Formula  Theory  Remark  Interface separation energy [J/m2]
cubic PbTe(100) covered by trigonal SiO$_2$(10$\bar{1}$0)  ML-r2SCAN+rVV10  this method failed a lab check  1.3